Machine-learning estimates, not calculations

Task: estimate the estimated HSE result for the I<sub>N</sub>–P<sub>O</sub> complex in sinoite (disilicon dinitride oxide).
Answer: binding energy of the complex for neutral pair from neutral constituents (energy cost of separating the pair) 1.82 eV

Task: estimate the ML-predicted HSE result for B on Si's site next to Li on Si's site in beta-Si3N4 (space group P63/m).
Answer: binding energy of the complex for B<sub>Si</sub><sup>1-</sup> + Li<sub>Si</sub><sup>0</sup> ⇌ (B<sub>Si</sub>–Li<sub>Si</sub>)<sup>1-</sup> (energy cost of separating the pair) 0.87 eV